{"formula": "Ti3InC", "sg": "#221", "case": "(110) facet", "xc": "ML-RPBE", "energy of adsorption of NH (GGA-RPBE) [eV]": -1.72}
{"formula": "WNi5Ir6", "sg": "#71", "case": "(112) facet", "xc": "ML-r2SCAN", "meta-GGA (r2SCAN) adsorption energy for *F [eV]": -0.73}